Surrogate-model predictions

crystal; theory; remark; work of interfacial separation [J m-2]
ZrO₂(110) (Fm3̄m) covered by TiRu(110) (Pm3̄m); estimated r²SCAN+rVV10; this method failed a lab check: work of separation; 2.37
Pt₂Si(100) (I4/mmm) covered by Rh(100) (Fm3̄m); estimated r²SCAN+rVV10; -; 3.98
P42/mnm TiO2(100) on R-3m Bi4Te3(10-14); estimated r²SCAN+rVV10; -; 0.5
FePt(101) (P4/mmm) covered by LaCd(100) (Pm3̄m); estimated r²SCAN+rVV10; -; 3.3